Estimates, from a fitted model

Each compound, then its ML-estimated energy gap [eV]
Ge₀.₀₈Pb₀.₉₂Se is 0.23
dysprosium zinc oxide Dy₂ZnO₄ is 4.51
barium yttrium lutetium oxide BaY₁.₉₂Lu₀.₀₈O₄ is 5.17
mercury cadmium nitride Hg₁.₉₆Cd₀.₀₄N₆ (P2₁/c) is 3.35
Cu1.85Ni0.15O is 2.41
Cd0.2Ga0.9Sb0.8Te0.1 is 0.69
K₁.₉₅Nd₂Ag₀.₀₅Sb₂O₉ is 3.95
Bi₃Ba₄O₈Cl is 3.06
lanthanum erbium vanadium oxide LaErV₂O₈ is 3.45
Na₆Te₆Se₂O₂₅ is 3.52
Sn₂Rb₂KIBr₈ is 2.15
Fe1.9Ga0.1O3 is 2.24
potassium mercury sulfide K₂Hg₃S₄ is 2.53
strontium scandium cesium sulfide SrScCsS₃ is 3.12
ZnEu₂Si₂S₆O is 2.60
potassium europium chromium sulfide KEuCrS₃ is 1.32
cesium holmium cadmium oxide CsHoCdO₃ (Cmcm) is 3.75
Sr0.02Ba0.98Ag2SiS4 is 2.38
Na₂MnO₆S₂ is 4.72
Si₀.₀₈Ge₀.₉₂Te (R3m) is 0.71
Zn0.5Ca2Fe0.5RhO6 (R-3) is 0.51
lanthanum hafnium zirconium oxide La₂Hf₀.₅₉Zr₁.₄₁O₇ (Fd3̄m) is 4.83
Zr₀.₈Hf₀.₂SO is 3.01
strontium indium nitride Sr₃In₂N₄ is 1.50
AgSe2 is 0.94
Cs₂.₇₆Li₀.₂₄PW₃O₁₃ is 3.41
NdNbCsKO₅ is 4.39
I₀.₂Br₀.₈ is 1.90
Y₄Cs₂Te₄Ge₃Se₅ is 1.16
cobalt europium tin sulfide Co₂EuSnS₄ is 0.81
SbSe₂ is 1.16
GaNaSiTe₄ is 1.55